Estimated by a model fitted to DFT

Calculations on the tetragonal GeO2(101)/cubic C(111) interface with ML-predicted r2SCAN+rVV10 yield an ideal work of separation of 4.94 J m-2. With ML-predicted r2SCAN+rVV10, we obtain for Fm-3m Ba2MgWO6(111) on P63/mmc Al5C3N(0001) an ideal work of separation of 1.2 J m-2. Calculations on the fcc Cu(111)/rutile CoF2(100) interface with ML-predicted r2SCAN+rVV10 (remark: this method failed a lab check: work of separation) yield an ideal work of separation of 0.71 J m-2. With ML-predicted r2SCAN+rVV10, we obtain for the orthorhombic Cu2SnTe3(121)/tetragonal ZnF2(101) interface (remark: this method failed a lab check: work of separation) an ideal work of separation of 0.57 J m-2. With ML-predicted r2SCAN+rVV10, we obtain for the orthorhombic ZrSi(111)/tetragonal TiAl3(101) interface an ideal work of separation of 2.59 J m-2. Calculations on Ce(001) in contact with NaTaO3(010) with ML-predicted r2SCAN+rVV10 (remark: this method failed a lab check: a work of adhesion's change between two substrates) yield an ideal work of separation of 1.13 J m-2. With ML-predicted r2SCAN+rVV10, we obtain for Im-3m Ta(100) on P63/mmc Cr2AlC(0001) an ideal work of separation of 4.78 J m-2. Calculations on F-43m CdSe(110) on Pm-3m BaSnO3(110) with ML-predicted r2SCAN+rVV10 yield an ideal work of separation of 1.13 J m-2.